Estimated by a model fitted to DFT

ML-estimated HSE06 hybrid DFT gives a complex of a Li interstitial and a Na interstitial in GaN a binding energy (positive if they attract) (between neutral defects) of -0.29 eV.